Source of all values: a machine-learned model estimating the named method's output, not calculations or measurements. Some random noise has been added.

For reference, the surrogate HSE06 binding energy (energy released when two neutral defects form a neutral pair) for Zn at an interstitial site and an interstitial B atom in adjacent positions in the ZnS lattice is 1.6 eV.
The surrogate HSE06 number for the complex binding energy (sum of the two neutral formation energies minus that of the neutral pair) of the nearest-neighbour configuration of a single Br atom replacing O and C substituting for O in In2O3 is about 0.9 eV.
In the case of WS2 (P63/mmc) containing Sb on the S sublattice and P occupying one S site as nearest neighbours, the pairing energy (isolated neutral defects minus neutral pair, positive if bound) from surrogate HSE06 is 0.3 eV.
For N occupying one Mo site next to substitutional Al on the Te site in monolayer MoTe2, surrogate HSE06 gives the binding energy (separated minus paired, all defects neutral) as 2.5 eV.
The surrogate HSE06 data give the pair dissociation energy (energy needed to split the neutral pair into isolated neutral defects) for Ca on the Mo sublattice paired with an added F atom on top of the layer at nearest-neighbour distance in monolayer MoSe2 as 1.5 eV.
The predicted neutral binding energy (referenced to the two isolated neutral defects, positive if pairing is favoured) for a complex of Ru on the Zr sublattice and C on the O sublattice at nearest-neighbour separation in monoclinic ZrO2, using surrogate HSE06, is 2.8 eV.
The complex binding energy (sum of the two neutral formation energies minus that of the neutral pair) for one Sc atom in an interstitial position with an interstitial S atom as its nearest neighbour in bulk 2H-WS2, according to surrogate HSE06, is 0.6 eV.
When a vacancy on the As sublattice in the first coordination shell of Ru on the Al sublattice in zinc-blende AlAs is treated with surrogate HSE06, the neutral-pair binding energy is 1.6 eV.
Property: binding energy (separated minus paired, all defects neutral); system: the nearest-neighbour configuration of a single Sb atom replacing O and the Li interstitial in GeO2 (P3121); surrogate HSE06 value: 1.7 eV.
Note on a defect pair in quartz-type GeO2 with Sr at a site normally held by Ge next to an extra Zr atom between lattice sites: binding energy (drop in energy from two distant neutral defects to one neutral pair) with surrogate HSE06 is about 8.1 eV.
With exchange and correlation described by surrogate HSE06, the neutral complex binding energy for a defect pair in monolayer MoS2 with an adsorbed C atom next to one Ti atom adsorbed on the sheet is 1.55 eV.
Within the surrogate HSE06 approximation, the neutral-pair binding energy (positive when the pair is more stable than its separate neutral parts) for a complex of Cd at a site normally held by Ga and Cd at a site normally held by Ga at nearest-neighbour separation in zinc-blende GaSb takes the value about 0.7 eV.
The binding energy (energy released when two neutral defects form a neutral pair) obtained with surrogate HSE06 for one Pt atom in place of a host Sn atom immediately neighbouring a vacant O site in rutile SnO2 is 1.4 eV.
Evaluating the complex binding energy (sum of the two neutral formation energies minus that of the neutral pair) for a single P atom replacing O and one H atom in place of a host O atom in adjacent positions in the rhombohedral LaAlO3 lattice with surrogate HSE06 gives 1.20 eV.
We report the surrogate HSE06 defect binding energy (pair and separate parts all uncharged, positive means bound) for the 1NN complex of S on the N sublattice with one Mn atom in place of a host Al atom in wurtzite AlN as 1.4 eV.
In the surrogate HSE06 description of bixbyite Sc2O3 containing S at a site normally held by O and an extra Na atom between lattice sites as nearest neighbours (remark: all defects neutral), the defect-defect binding energy is 0.2 eV.
Applied to the S monovacancy with the Bi-on-W substitution as its nearest neighbour in bulk 2H-WS2, surrogate HSE06 gives the binding energy (drop in energy from two distant neutral defects to one neutral pair) as 1.7 eV.
